Approximate values: calculated results with some random noise added.

Estimated hole barrier from the lower sheet into the upper for a bilayer with ZrSe2 on top of HfSeS (remark: this method failed a lab check: barrier for holes) (approximate r²SCAN+rVV10 with HSE06 band edges): 0.15 eV.
According to approximate r²SCAN+rVV10 with HSE06 band edges, the hole barrier from the lower sheet into the upper for a bilayer with SnSe2 on top of HfNCl (remark: this method failed a lab check: barrier for holes) equals about -0.93 eV.
For a system consisting of PbI2 on SiH (remark: this method failed a lab check: barrier for holes), the approximate r²SCAN+rVV10 with HSE06 band edges hole barrier from the lower sheet into the upper is about 1.04 eV.
The table lists the approximate r²SCAN+rVV10 with HSE06 band edges hole barrier from the lower sheet into the upper for ZrSeS on Mo0.75W0.25S2 (remark: this method failed a lab check: barrier for holes) as 0.1 eV.
The entry for a bilayer with MoxW1−xTe2 (x = 0.25) on top of GaSe (remark: this method failed a lab check: barrier for holes) records the approximate r²SCAN+rVV10 with HSE06 band edges hole barrier from the lower sheet into the upper as about -1.8 eV.
The approximate r²SCAN+rVV10 with HSE06 band edges data give the hole barrier from the lower sheet into the upper for a bilayer with WSeS on top of PtSe2 (remark: this method failed a lab check: barrier for holes) as 0.4 eV.
In this work, the hole barrier from the lower sheet into the upper for SrFI on SnS (remark: this method failed a lab check: barrier for holes) at the approximate r²SCAN+rVV10 with HSE06 band edges level is about 2.3 eV.
For a bilayer with SnSe2 on top of GeI2 (remark: this method failed a lab check: barrier for holes), we find the approximate r²SCAN+rVV10 with HSE06 band edges hole barrier from the lower sheet into the upper to be about 0.4 eV.
Checked the approximate r²SCAN+rVV10 with HSE06 band edges hole barrier from the lower sheet into the upper for Mo0.75W0.25Se2 on ZrSSe (remark: this method failed a lab check: barrier for holes) and got about -0.3 eV.
In the approximate r²SCAN+rVV10 with HSE06 band edges description of a bilayer with MoTeSe on top of ZrSSe (remark: this method failed a lab check: barrier for holes), the hole barrier from the lower sheet into the upper is about -0.8 eV.
Approximate r²SCAN+rVV10 with HSE06 band edges puts the hole barrier from the lower sheet into the upper for a bilayer with BiBrTe on top of In2Se3-tet (remark: this method failed a lab check: barrier for holes) at -0.14 eV.
With the approximate r²SCAN+rVV10 with HSE06 band edges functional, the hole barrier from the lower sheet into the upper for a bilayer with GaSe on top of ZnPS3 (remark: this method failed a lab check: barrier for holes) works out to about -0.45 eV.
The short answer is that the approximate r²SCAN+rVV10 with HSE06 band edges hole barrier from the lower sheet into the upper for a bilayer with PbO on top of Bi2Te2S (remark: this method failed a lab check: barrier for holes) is about -0.5 eV.
Our approximate r²SCAN+rVV10 with HSE06 band edges estimate of the hole barrier from the lower sheet into the upper for CdPSe3 on MoSi2N4 (remark: this method failed a lab check: barrier for holes) is 0.4 eV.
The entry for a bilayer with WTeSe on top of HfS2 (remark: this method failed a lab check: barrier for holes) records the approximate r²SCAN+rVV10 with HSE06 band edges hole barrier from the lower sheet into the upper as about -2.0 eV.
The approximate r²SCAN+rVV10 with HSE06 band edges functional places the hole barrier from the lower sheet into the upper for a bilayer with CdBr2 on top of WSi2N4 (remark: this method failed a lab check: barrier for holes) at about 2.51 eV.
